Every entry in this file is a machine-learned estimate of what the listed functional would return, not a calculated or measured result. Some random noise has been added.

Modelling interstitial Na next to interstitial Nb in Si2N2O (Cmc21) with ML-predicted HSE06, one finds that the pair binding energy (neutral defects, positive if bound) is about 1.1 eV.
With ML-predicted HSE06, the pairing energy for neutral pair from neutral constituents (isolated defects minus complex) for Au on Si's site next to interstitial W in HfSiO4 (I41/amd) is about 7.6 eV.
Note that the ML-predicted HSE06 pairing energy (neutral defects, positive = bound) for H on C's site next to Sc on C's site in C (Fd-3m) is 7.1 eV.
System: the dopant-decorated vacancy SbAsV in Si; functional: ML-predicted HSE06; vacancy-dopant cluster binding energy (amount by which the neutral cluster lies below all its isolated neutral parts): 3.3 eV.
